Q: What does ML-r2SCAN+rVV10 give for Fm-3m LaS(100) on Cmc21 MoP2(111) (remark: this method failed a lab check)?
A: The work of separation is 1.87 J/m^2.

Task: estimate the ML-GW (G0W0 from r2SCAN) result for LiSi6C6 [P3m1].
Answer: estimated band-gap energy 1.82 eV

Task: estimate the ML-r2SCAN+rVV10 result for Ag2BaS2 (10-11)/MoSe2 (0001) (remark: this method failed a lab check).
Answer: work of separation 0.43 J/m^2

Q: What does ML-r2SCAN with HSE06 band edges give for Ge (111) covered by TiNi3 (remark: this method failed a lab check)?
A: The barrier height ΦBn is 0.56 eV.

Q: What does ML-r2SCAN give for amorphous Si48Ta34La18 oxide (remark: a learned potential made the glass)?
A: The estimated band gap including tail states is 4.02 eV.

Task: estimate the ML-r2SCAN result for Ba2O2H2IN [Cm].
Answer: electron band mass 0.87 m_e

Task: estimate the ML-r2SCAN+rVV10 result for Hg2ZnBe9S12 [P-1].
Answer: estimated band-gap energy 2.82 eV

Task: estimate the ML-HSE06 + spin-orbit coupling result for AlAs0.125Sb0.875/In0.75Al0.25As on GaAs0.5625Sb0.4375(001) (remark: this method failed a lab check).
Answer: valence band step from In0.75Al0.25As to AlAs0.125Sb0.875 0.45 eV